These calculated values have been blurred a little, so none is exact.

Turning to a Hf-for-Al substitution neighboring an O monovacancy (Hf_Al–V_O) in rhombohedral lanthanum aluminium oxide, the approximate HSE06 hybrid DFT transition level above valence band (0/-1) amounts to about 5.2 eV.
Approximate HSE06 hybrid DFT predicts the binding energy (positive if they attract) (between neutral defects) for a Be-for-In substitution neighboring a C-for-P substitution (Be_In–C_P) in zincblende indium monophosphide to be about -0.3 eV.
Result for P interstitial migration in zinc monoxide (ZnO) (P6_3mc, no. 186, wurtzite, q=+3) (remark: In r2SCAN a form with the displaced host atom further from the guest, or the host further rearranged, lies up to 0.3 eV below the lowest compact form; At the lowest form or the saddle a carrier is only weakly bound, and spreads over much of the supercell), approximate r2SCAN meta-GGA level, migration barrier (within the (0 0 1) plane): about 1.8 eV.
For Se substituting for Ge or Si at the Si0.75Ge0.25/Si(110) heterointerface (1.19×10¹⁴ cm⁻²) (remark: the alloy is an ordered stand-in), we find the approximate r2SCAN meta-GGA segregation energy (from the interior of Si0.75Ge0.25) to be about 0.1 eV.
The binding energy (positive if they attract) (Fermi level at the conduction band's bottom) that approximate HSE06 hybrid DFT assigns to N on O's site next to N on O's site in wurtzite ZnO (P63mc) is about 0.14 eV.
Approximate HSE06 hybrid DFT | Al on Zn's site next to Li on Zn's site in zinc-blende ZnSe (F-43m) | binding energy (positive if they attract) (between neutral defects) | 2.4 eV
The predicted segregation energy per defect for the S-doped Rh Σ5(210) GB (interstitial site 1), using approximate r2SCAN (VASP, on a learned potential's structure, cutoff ev: 450, mesh ang: 32, semicore: True), is -1.6 eV.
